Estimated by a model fitted to DFT

1. diamond cubic Si (Fd-3m), one Na atom in place of a host Si atom directly beside an extra Na atom between lattice sites: ML-predicted HSE06 energy gain upon Na_Si(-1) + Na_i(+1) → Na_Si–Na_i(0) 0.96 eV
2. rutile SnO2, In_Sn-In_Sn pair: ML-estimated HSE06 fixed-charge binding energy for In_Sn(-1) + In_Sn(0) → In_Sn–In_Sn(-1) 0.34 eV